These notes report only estimates from a machine-learned model of what the named methods would give, not calculations or measurements. Some random noise has been added.

Within the estimated hybrid DFT (HSE06) approximation, the binding energy (positive if they attract) (between neutral defects) for an Ag–In defect pair (Ag_Si–In_Ge) in zinc-blende Si0.5Ge0.5 (No. 216, compositionally ordered alloy) takes the value 0.7 eV.
In the case of a complex of substitutional P on the As site and substitutional Si on the As site in B3 aluminium arsenide, the binding energy (positive if they attract) (between neutral defects) from estimated hybrid DFT (HSE06) is about 0.3 eV.
According to estimated DFT (r2SCAN), the interface segregation energy for the Cu_i defect at the SiGe3 (001) face beneath a layer of a-Ta0.8Zr0.2O2.4 (remark: an idealized interface; a learned potential made the glass) equals -0.4 eV.
Within estimated hybrid DFT (HSE06), the pair binding energy for neutral defects (isolated defects minus complex) for a defect pair of the B interstitial and a Nb-for-Si substitution in zincblende Si0.5Ge0.5 (an ordered alloy) comes to 1.8 eV.
For reference, the estimated DFT (r2SCAN) segregation energy (final minus initial energy as the dopant leaves the semiconductor interior for the best interface site) for a single Pd interstitial placed at the ZrSi2 (C49)-on-SiGe (100) interface (remark: an idealized interface) is -1.7 eV.
